Wherever a method is named below, the value is a machine-learned estimate of what it would give, not a calculation or measurement. Some random noise has been added.

For reference, the surrogate HSE06 hybrid DFT pair binding energy (positive = bound) for neutral pair from neutral constituents for Mn at an interstitial site next to a Te-on-O substitution in α-quartz germanium dioxide (P3<sub>1</sub>21) is -0.56 eV.
Density functional theory with surrogate r2SCAN+rVV10 puts the interfacial work of separation for Ag(111) on ZrO2(-111) (baddeleyite structure) with 3.0 chlorine atoms per square nanometre where the two meet (remark: this method failed a lab check: a work of adhesion's change between two substrates) at 0.5 J/m^2.
The entry for a zirconium interstitial defect complexed with a substitutional vanadium atom in diamond-cubic germanium (Fd3̄m, cubic) records the surrogate HSE06 hybrid DFT association energy (isolated defects minus complex) for neutral pair from neutral constituents as 1.80 eV.
With exchange and correlation described by surrogate HSE06 hybrid DFT, the pairing energy for neutral defects (isolated defects minus complex) for the Zr–Fe complex (Zr(B)–Fe(i)) in zinc blende BN is 0.7 eV.
The surrogate r2SCAN meta-GGA data give the solute segregation energy (energy with the dopant at its preferred interface site less that with it in the semiconductor) for zinc at a site normally held by Ge at the boundary between Ge(001) and a film of La2O3 (remark: an idealized interface; a learned potential made the glass) as -0.6 eV.
